Predictions of a model fitted to DFT for known or invented materials (not simulated directly):

| compound | symmetry | theory | bulk modulus [GPa] |
|---|---|---|---|
| CuNiSe2 | #160 | ML-r2SCAN+rVV10 | 91 |
| Cu2Mo2Nb5 | #2 | ML-r²SCAN | 190 |
| NpCdO3 | #146 | ML-r²SCAN | 132 |
| Hf7Pt8FeSn8 | P4/mbm | ML-r²SCAN | 150 |
| Sc3B2As5O20 | I41md | ML-r2SCAN+U | 146 |
| NbPd14In | #123 | ML-r²SCAN | 183 |
| CaLu7Sc5Zn7 | #62 | ML-r²SCAN | 61 |
| Ta4Al3CoO16 | #2 | ML-r²SCAN | 251 |